Learned estimates of DFT results for known or invented materials (not first-principles results)

ML-r2SCAN+rVV10 run on C18H14N2O (C2/c, #15) finished: hole effective mass mh* = 8 m0
ML-r2SCAN meta-GGA run on BaSn2H6 (C2/c) finished: electronic part of the relative permittivity (εel) = 5.4
ML-r2SCAN meta-GGA run on MgPd3Zn9 intermetallic (C2/m, #12) finished: plasma energy = 5.7 eV
ML-r2SCAN meta-GGA run on MgSiTe4Zn (I-4, #82) finished: ε_elec from r2SCAN = 7.3